SmRu4B4 in I41/acd; ML-DFT-r2SCAN; formation energy -0.51 eV atom⁻¹
gallium arsenide (110)–Cu3Se2 interface; ML-r²SCAN with HSE06 band edges (remark: this method failed a lab check); electron Schottky barrier 0.81 eV
Ge3O3N2 in Cmc21, (110) surface; ML-DFT-r2SCAN; ionization potential 6.98 eV
Zr8C5N3 in R-3m, rhombohedral, Zr_C + C_Zr antisite pair, charge: 0; ML-DFT-r2SCAN; formation energy of a pair of neighbouring anti-site defects 10.32 eV
amorphous Si78Ta22 oxynitride with 9% N; ML-DFT-r2SCAN (remark: a learned potential made the glass); estimated band gap including tail states 3.02 eV
β-Ga2O3(-201)–NbNi3 interface; ML-r²SCAN with HSE06 band edges (remark: this method failed a lab check); electron Schottky barrier 0.12 eV
BaSr4S5 in I4/mmm, tetragonal; ML-r²SCAN+rVV10; formation energy -2.47 eV atom⁻¹
Y4Zr3Mn15In6Fe8 in I4/mmm, (001) surface; ML-DFT-r2SCAN; vacuum work function 3.64 eV